# Neural-network predictions for possibly hypothetical materials

Formula; Space group; System; Theory; Formation energy E_f [eV]
orthorhombic AgFeSe₂; Ibam, no. 72; V_Fe⁰, in the iron-rich limit; ML-r²SCAN+rVV10; 2.23
orthorhombic Ir₄Fe₂B₃; Amm2, no. 38; V_Fe⁰, in the iron-rich limit; ML-r2SCAN; 0.98
hexagonal BrFeO₂; P6₃/mmc, no. 194; V_Fe⁰, in the iron-rich limit; ML-r2SCAN; 5.39
GeNbO4; R-3m; neutral O vacancy, O-rich; ML-r2SCAN; 3.79
cubic SrIr₃; Pm-3m, no. 221; V_Ir⁰, in the iridium-rich limit; ML-r2SCAN; -0.18
hexagonal LiMgNb₃O₆; P6₃22, no. 182; V_O⁰, in the oxygen-rich limit; ML-r2SCAN; 5.77
BaEuZnS3; Cmcm; neutral Eu vacancy, Eu-rich; ML-r²SCAN+rVV10; 3.15
Co2Si; Pnma; neutral Co vacancy, Co-rich; ML-r2SCAN; 1.10
cubic Zr₂₆RuO₅₄; Fm-3m, no. 225; V_Zr⁰, in the zirconium-rich limit; ML-r2SCAN; 11.67
CdGe3As2N2; P42mc; neutral N vacancy, N-rich; ML-r2SCAN; 1.93
orthorhombic FeAsSe; Pmn2₁, no. 31; V_Se⁰, in the selenium-rich limit; ML-r²SCAN+D4; 2.99
tetragonal Mn₂NiZn; P4mm, no. 99; V_Ni⁰, in the nickel-rich limit; ML-r2SCAN; 1.28